Estimates, from a fitted model

compound | ML-estimated mean atomic volume [Å³ per atom]
tetragonal Sr4V4Ge4Pb4SO28 (I4/m, tetragonal): 14.52
RbScP0.6As1.4O7: 15.07
HLu(MoO4)2: 12.29
V3AgH2O9: 11.55
LaGeP3: 22.1
CaVSeO5F: 13.54
K5Hg2I4Br5: 38.2
ScFeAs: 15.85
europium aluminum germanide (EuAl2Ge4): 21.3
SrGaCF9: 13.74
lanthanum gadolinium niobium oxide (La2GdNbO7): 14.41
Eu3VAs3O: 22.9
Mn3As2H26O8N10: 9.17
RbZr4H4N2ClO3: 14.20
Ba2LiCa7Br19: 31.6
Cs2Hg3H2Cl8O: 26.5
iron cobalt silver oxide (Fe0.97Co0.03AgO2): 12.40
K3V5W4H8O24: 12.28
TmRu2: 17.22
barium erbium aluminum sulfide (BaEr3Al5S13): 21.9
P4/mbm Nb3Be2: 14.22
La0.9Y0.1FePO: 16.47
Ba2MoO3F4: 15.77
lithium lanthanum iodide (LiLa2I5): 36.2